Estimated by a model fitted to DFT

| Formula | Space group | Case | Theory | Migration barrier [eV] |
|---|---|---|---|---|
| yttrium oxyfluoride | R-3m | S diffusing interstitially, rhombohedral, q=+2 | surrogate r²SCAN | 1.51 |
| titanium monocarbide | Fm-3m | diffusion of the Zr(Ti)-V(Ti) complex, rock-salt | ML-estimated r²SCAN | 5.18 |
| germania | P3_121 | H diffusing interstitially, α-quartz, q=-1 | ML-predicted r²SCAN | 0.6 |
| scandia | Ia-3 | As diffusing interstitially, bixbyite, q=-1 | ML-predicted r²SCAN | 1.21 |
| aluminum oxide | R-3c | Si diffusing interstitially, corundum, q=-2 | ML-estimated r²SCAN | 1.93 |
| silicon carbide | F-43m | diffusion of the Sr(C)-V(C) complex, 3C, q=+2 | ML-r²SCAN | 5.37 |
| gallium(III) nitride | P6_3mc | Co diffusing interstitially, wurtzite, q=+3 | surrogate r²SCAN | 1.87 |
| zirconium orthosilicate | I4_1/amd | diffusion of the As(O)-V(O) complex, zircon-type, q=-1 | estimated r²SCAN | 3.94 |
| silicon | Fd-3m | diffusion of the Ni(Si)-V(Si) complex, diamond-cubic, q=0 | ML-r²SCAN | 1.32 |
| carbon | Fd-3m | Mn–vacancy pair moving on the C sublattice, diamond-cubic, net charge 0 | estimated r²SCAN | 7.49 |
| ordered Si0.5Ge0.5 | F-43m | Al diffusing interstitially, ordered zinc-blende, q=+3 | ML-predicted r²SCAN | 0.86 |
| SnO | P4/nmm | Sr migration by the interstitial mechanism, tetragonal, charge +2 | ML-estimated r²SCAN | 0.83 |
| aluminum | Fm-3m | diffusion of the Sb(Al)-V(Al) complex, fcc | ML-estimated r²SCAN | 0.86 |
| indium(III) oxide | Ia-3 | Ni diffusing interstitially, bixbyite, q=+1 | surrogate HSE | 0.62 |
| BeO | P63mc | N migration by the interstitial mechanism, wurtzite, charge 0 | ML-estimated HSE | 1.84 |
| zirconium dioxide | P2_1/c | Mg diffusing interstitially, monoclinic, q=0 | ML-estimated r²SCAN | 2.22 |